About these data: all values are estimated by a machine-learned model of the named method and are neither calculated nor measured. Some random noise has been added.

The ML-predicted HSE06 result for the E<sub>bind</sub> for neutral defects (> 0 is attractive) of a B–Cd defect pair (B<sub>Ge</sub>–Cd<sub>Ge</sub>) in Ge is 0.1 eV.
With the ML-predicted HSE06 functional, the binding energy (positive if they attract) (between neutral defects) for carbon at the oxygen position next to carbon at the hafnium position in ZrHfO4 (Pc, an ordered alloy) works out to 1.3 eV.
Here the Eb (neutral pair from neutral constituents, > 0 is attractive) for Oᵢ-Niᵢ in zinc blende aluminum arsenide (F-43m) is given by ML-predicted HSE06 as 1.72 eV.
This section concerns the Cr interstitial sitting between the a-Ga0.9Al0.1O1.5 film and the Si(100) surface (remark: an idealized interface; a learned potential made the glass), whose interface segregation energy (referenced to the dopant inside the semiconductor, negative if the best interface site attracts it) in ML-predicted r2SCAN is about 0.0 eV.
